Estimates, from a fitted model

For each compound: ML-estimated fundamental band gap [electronvolts]; ML-estimated high-frequency dielectric constant; ML-estimated bulk modulus [GPa]; ML-estimated Young modulus [GPa]; ML-estimated static dielectric constant
Ce3.6Sm0.4Se3O4 | 1.60 7.0 87 99 21.1
tetragonal INdO (P4/nmm, no. 129) | 4.45 4.6 38.5 55 12.3
BaFSeSn | 1.29 6.5 45.0 54 16.0
Co2O7ReSe | 2.77 4.0 59 72 8.3
O4SnTe | 3.98 4.2 47.1 70 14.6
Sr0.1Pb0.9O | 2.39 6.0 29.1 44.8 22.2
In0.98Ga0.02Se | 1.31 7.5 31.4 37.6 10.1
BaZn(IO3)4 | 4.08 3.8 31.6 44.9 9.7
LiFe1.5Mn0.5O4 | 1.38 5.4 129 157 17.0
Li2O12S4Sr3 | 5.60 2.8 46.4 58 8.1
orthorhombic AlHo3S6 (Cmc2_1, no. 36) | 3.05 5.7 78 88 12.8
Pb1.6Ba0.4Ti4O9F2 | 3.06 5.2 113 144 69
BaN2Zn2 | 1.42 7.2 90 133 30.7
cubic Cu0.6Eu0.4Rh2S4 (Fd-3m, no. 227) | 0.51 13 111 95 15.3
AlGe2KO6 | 5.45 2.8 83 127 7.5
HoI3O18Sn3Sr3 | 3.92 3.5 72 88 11.9